Estimates for ideal, clean interfaces

{"compound": "Sc2O3 (100) covered by Rh (111)", "method": "ML-r2SCAN+rVV10", "remark": "this method failed a lab check: work of separation", "interface separation energy [J m⁻²]": 1.53}